# Learned estimates of DFT results for known or invented materials (not calculations)

ML-DFT (r2SCAN) predicts that Mg₄GaSn₃ (Pmm2) has a 13 component of the elastic stiffness tensor in Voigt notation of 37 GPa.